# Surrogate-model predictions for possibly hypothetical materials (not calculations)

Compound & Space group & Case & Theory & Remark & Result \\
\hline
CsBH4 & Pnma & - & ML-DFT (r2SCAN) & - & hole effective mass 5.6 m_0 \\
AlHf2MoS6 & P-31m & (10-10) surface & ML-r2SCAN+rVV10 & - & vacuum work function 4.46 eV \\
Y$_5$Si$_3$ in contact with c-BN (001) & - & - & ML-DFT (r2SCAN) & - & interface energy per unit area 2.82 J/m² \\
Y$_2$Pd$_3$Ga$_4$(111) & Cmce & - & ML-DFT (r2SCAN) & - & vacuum work function 3.82 eV \\
H in Ni at 700 K & - & - & ML-DFT (r2SCAN) & - & grain boundary segregation free energy -0.27 eV \\
Cu$_2$BeSnS$_4$ & I$\bar{4}$ & neutral v$_\text{S}$, S-rich limit & ML-r2SCAN+rVV10 & - & ΔE$_f$ 1.99 eV \\
CdMnIn$_4$S$_8$ & P$\bar{4}$ & calculated at 300 K & ML-r2SCAN+rVV10 & - & κ$_{lat}$ without phonon-isotope scattering 5.2 W m-1 K-1 \\
La2Cu6Ge6Mo3Rh & Cmcm & - & ML-DFT (r2SCAN) & - & ω$_p$ 2.13 eV \\
Sc$_8$Co$_2$Bi(001) & C2/m & - & an ML model of the study of adsorption in HSE06+D4 (starting from r2SCAN's structures) & - & HCOO adsorption energy (HSE06+D4) -3.88 eV \\
indium bismuth oxide glass (Bi/(In+Bi) = 0.04) & - & - & ML-r2SCAN+rVV10 & a learned potential made the glass & formation energy -1.77 eV per atom \\
HfSc$_2$VGaO$_9$ & I$\bar{4}$2d & - & ML-DFT (r2SCAN) & - & ε$_s$ 25.8 \\
TlGa(SeS4)2 & P-3m1 & - & ML-hybrid DFT (HSE06) & - & enthalpy of formation -0.06 eV per atom \\